Machine-learning estimates, not calculations

Task: estimate the ML-estimated r²SCAN+rVV10 result for LaH₂(111) grown on V₃Ge(111).
Answer: work of separation W_sep 2.5 J m⁻²

Task: estimate the ML-estimated r²SCAN+rVV10 result for Ca(100) grown on MgAu(110).
Answer: work of separation W_sep 1.6 J m⁻²

Task: estimate the ML-estimated r²SCAN+rVV10 result for I-42d AgGaS2(101) on P4/nmm LaOBr(001).
Answer: work of separation W_sep 0.2 J m⁻²

Q: What does ML-estimated r²SCAN+rVV10 give for P63/m Ti3Se4(10-10) on Pnma BaBr2(100) (remark: this method failed a lab check: work of separation)?
A: The work of separation W_sep is 0.6 J m⁻².

Task: estimate the ML-estimated r²SCAN+rVV10 result for Li(110) grown on Hf₃AlN(021).
Answer: work of separation W_sep 2 J m⁻²

Q: What does ML-estimated r²SCAN+rVV10 give for R-3m KSmS2(0001) on Fd-3m ZnAl2S4(111)?
A: The work of separation W_sep is 0.9 J m⁻².

Q: What does ML-estimated r²SCAN+rVV10 give for Pnma ZrGe(010) on P21212 Pd7Se4(100)?
A: The work of separation W_sep is 3.1 J m⁻².

Q: What does ML-estimated r²SCAN+rVV10 give for BaO₂(110) grown on AgAlSe₂(110)?
A: The work of separation W_sep is 0.5 J m⁻².

Q: What does ML-estimated r²SCAN+rVV10 give for V(100) grown on PaN(100)?
A: The work of separation W_sep is 3.4 J m⁻².

Task: estimate the ML-estimated r²SCAN+rVV10 result for Pnnm NiSb2(101) on Pm-3m NdHg(111).
Answer: work of separation W_sep 2.1 J m⁻²

Q: What does ML-estimated r²SCAN+rVV10 give for NbB₂(101̄1) grown on IrAs₃(110) (remark: this method failed a lab check: work of separation)?
A: The work of separation W_sep is 1.9 J m⁻².

Q: What does ML-estimated r²SCAN+rVV10 give for TiB(001) grown on CaAg(001)?
A: The work of separation W_sep is 2.3 J m⁻².

Task: estimate the ML-estimated r²SCAN+rVV10 result for CaF₂(110) grown on SrTiN₂(001).
Answer: work of separation W_sep 0.6 J m⁻²

Q: What does ML-estimated r²SCAN+rVV10 give for InVO₄(011) grown on Gd₃BiO₃(201̄)?
A: The work of separation W_sep is 2.3 J m⁻².

Q: What does ML-estimated r²SCAN+rVV10 give for Pt₆Si₅(001) grown on CaO₂H₂(0001) (remark: this method failed a lab check: work of separation)?
A: The work of separation W_sep is 0.5 J m⁻².

Q: What does ML-estimated r²SCAN+rVV10 give for BaSiN₂(010) grown on Th₃Sb₄(110)?
A: The work of separation W_sep is 0.5 J m⁻².

Q: What does ML-estimated r²SCAN+rVV10 give for ZrMo₂(110) grown on Sn₂S₃(101) (remark: this method failed a lab check: work of separation)?
A: The work of separation W_sep is 3.1 J m⁻².

Task: estimate the ML-estimated r²SCAN+rVV10 result for CuTe(001) grown on tetragonal GeO₂(100) (remark: this method failed a lab check: work of separation).
Answer: work of separation W_sep 0.3 J m⁻²

Q: What does ML-estimated r²SCAN+rVV10 give for P42/mnm ZnF2(100) on Fm-3m Li3Sb(100)?
A: The work of separation W_sep is 1.3 J m⁻².

Q: What does ML-estimated r²SCAN+rVV10 give for P63/mmc TaS2(0001) on P6222 NbSi2(0001)?
A: The work of separation W_sep is 1.6 J m⁻².

Q: What does ML-estimated r²SCAN+rVV10 give for TbAs(100) grown on CrN(100) (remark: this method failed a lab check: work of separation)?
A: The work of separation W_sep is 1.2 J m⁻².

Q: What does ML-estimated r²SCAN+rVV10 give for GaAs(111)A grown on Ba₂PCl(0001)?
A: The work of separation W_sep is 0.6 J m⁻².

Task: estimate the ML-estimated r²SCAN+rVV10 result for Na(110) grown on HoTe(100).
Answer: work of separation W_sep 0.6 J m⁻²

Task: estimate the ML-estimated r²SCAN+rVV10 result for Pd₇Se₄(100) grown on Ca₂Ta₂O₇(100) (remark: this method failed a lab check: work of separation).
Answer: work of separation W_sep 0.8 J m⁻²

Q: What does ML-estimated r²SCAN+rVV10 give for ScGe(001) grown on Au(110)?
A: The work of separation W_sep is 2.5 J m⁻².

Q: What does ML-estimated r²SCAN+rVV10 give for I-42m Cu2ZnGeS4(001) on Fd-3m MgSc2S4(100)?
A: The work of separation W_sep is 0.7 J m⁻².

Task: estimate the ML-estimated r²SCAN+rVV10 result for Sb₂Te(0001) grown on Tl(0001).
Answer: work of separation W_sep 0.5 J m⁻²

Task: estimate the ML-estimated r²SCAN+rVV10 result for Cr₂AlC(101̄0) grown on Ba₂ZrS₄(110) (remark: this method failed a lab check: work of separation).
Answer: work of separation W_sep 0.9 J m⁻²

Task: estimate the ML-estimated r²SCAN+rVV10 result for Sr₃SnO(100) grown on BaPd(010).
Answer: work of separation W_sep 0.9 J m⁻²

Task: estimate the ML-estimated r²SCAN+rVV10 result for Pm-3m TmIn3(111) on Fm-3m KBr(100) (remark: this method failed a lab check: work of separation).
Answer: work of separation W_sep 0.4 J m⁻²

Task: estimate the ML-estimated r²SCAN+rVV10 result for Sr₂SnS₄(010) grown on Gd₂Ti₂O₇(110).
Answer: work of separation W_sep 1 J m⁻²

Task: estimate the ML-estimated r²SCAN+rVV10 result for F-43m LiZnP(110) on F-43m InSb(110).
Answer: work of separation W_sep 0.5 J m⁻²